Estimated by a model fitted to DFT

| Compound | Theory | Remark | Work of separation [J m-2] |
|---|---|---|---|
| Mo (110) [Im3̄m]/NdNbO₄ (010) [C2/c] interface | ML-estimated r²SCAN+rVV10 | this method failed a lab check: work of separation | 1.7 |
| Y₄C₅ (110) [Pbam]/HfSi (001) [Pnma] interface | ML-estimated r²SCAN+rVV10 | - | 2.6 |
| Al₃Sc (111)–HfO₂ (210) (polar orthorhombic hafnia structure) interface | ML-estimated r²SCAN+rVV10 | this method failed a lab check: a work of adhesion's change between two substrates | 1.4 |
| Ho₂O₃ (100) [Ia3̄]/BaS (100) [Fm3̄m] interface | ML-estimated r²SCAN+rVV10 | - | 0.8 |
| Fe₃O₄ (100) [Fd3̄m]/VN (100) [Fm3̄m] interface | ML-estimated r²SCAN+rVV10 | - | 2.9 |
| NiSi (001) [Pnma]/NiSi₂ (111) [Fm3̄m] interface | ML-estimated r²SCAN+rVV10 | - | 2.6 |
| FeRh (110) [Pm3̄m]/Cs (110) [Im3̄m] interface | ML-estimated r²SCAN+rVV10 | - | 0.9 |
| CdSe (110) [F4̄3m]/OsAs₂ (010) [Pnnm] interface | ML-estimated r²SCAN+rVV10 | - | 0.6 |